Within ML-r²SCAN+rVV10, non-crystalline silicon calcium oxynitride (Ca/(Si+Ca) = 0.16, N/(N+O) = 0.27) (remark: a learned potential made the glass) is found to have a density of 2.6 g/cm³.
Within ML-r2SCAN meta-GGA, a-Fe0.55Hf0.32B0.13 (remark: a learned potential made the glass) is found to have a density of 10.7 g/cm³.
non-crystalline Ge0.18Te0.45Se0.37 was studied in ML-r²SCAN+rVV10 (remark: a learned potential made the glass), where its density equals 4.9 g/cm³.
Within ML-r2SCAN meta-GGA, amorphous Al68B23Ta9 (remark: a learned potential made the glass) is found to have a density of 4.6 g/cm³.
Within ML-r²SCAN+rVV10, non-crystalline Hf0.32Zr0.28Al0.23W0.17O2.055 (remark: a learned potential made the glass) is found to have a density of 6.5 g/cm³.
Within ML-r²SCAN+rVV10, amorphous Nb54Si46 oxide (remark: a learned potential made the glass) is found to have a density of 3.2 g/cm³.
Within ML-r²SCAN+rVV10, non-crystalline In0.48Sn0.13Si0.2S0.19 (remark: a learned potential made the glass) is found to have a density of 5.5 g/cm³.
Within ML-r2SCAN meta-GGA, a-Ni0.65Zr0.35 (remark: a learned potential made the glass) is found to have a density of 8.0 g/cm³.
Within ML-r²SCAN+rVV10, non-crystalline Ge0.26As0.05Te0.69 (remark: a learned potential made the glass) is found to have a density of 5.4 g/cm³.
amorphous Ga35Ge8Se31Te26 was studied in ML-r²SCAN+rVV10 (remark: a learned potential made the glass), where its density equals 5.1 g/cm³.
Within ML-r²SCAN+rVV10, non-crystalline silicon tungsten aluminum oxynitride (W/(Si+W+Al) = 0.27, Al/(Si+W+Al) = 0.03, N/(N+O) = 0.5) (remark: a learned potential made the glass) is found to have a density of 4.6 g/cm³.
Within ML-r²SCAN+rVV10, non-crystalline Zn0.27As0.73 (remark: a learned potential made the glass) is found to have a density of 5.1 g/cm³.
a-Co0.56Fe0.32Ta0.12 was studied in ML-r2SCAN meta-GGA (remark: a learned potential made the glass), where its density equals 10.0 g/cm³.
Within ML-r²SCAN+rVV10, non-crystalline Ag0.44Te0.56 (remark: a learned potential made the glass) is found to have a density of 7.4 g/cm³.
non-crystalline Al0.55Ba0.45O1.275 was studied in ML-r²SCAN+rVV10 (remark: a learned potential made the glass), where its density equals 4.3 g/cm³.
non-crystalline Ge0.16As0.53Te0.23Se0.08 was studied in ML-r²SCAN+rVV10 (remark: a learned potential made the glass), where its density equals 5.0 g/cm³.
Within ML-r²SCAN+rVV10, amorphous As21Ge19Te60 (remark: a learned potential made the glass) is found to have a density of 5.3 g/cm³.
non-crystalline Hf0.37B0.63 was studied in ML-r2SCAN meta-GGA (remark: a learned potential made the glass), where its density equals 10.5 g/cm³.
Within ML-r²SCAN+rVV10, amorphous Ni43Zr38La19 oxide (remark: a learned potential made the glass) is found to have a density of 5.8 g/cm³.
Within ML-r²SCAN+rVV10, a-(GeO$_2$)$_{0.571}$(Al$_2$O$_3$)$_{0.214}$(Ga$_2$O$_3$)$_{0.214}$ (remark: a learned potential made the glass) is found to have a density of 4.3 g/cm³.
non-crystalline Si0.68B0.28K0.04O1.8 was studied in ML-r²SCAN+rVV10 (remark: a learned potential made the glass), where its density equals 2.1 g/cm³.
amorphous Si58Ti42 oxide was studied in ML-r²SCAN+rVV10 (remark: a learned potential made the glass), where its density equals 2.7 g/cm³.
non-crystalline Ge0.26As0.13Te0.3Se0.31 was studied in ML-r²SCAN+rVV10 (remark: a learned potential made the glass), where its density equals 4.8 g/cm³.
Within ML-r²SCAN+rVV10, non-crystalline Ta0.76Hf0.18Nb0.06O2.41 (remark: a learned potential made the glass) is found to have a density of 7.6 g/cm³.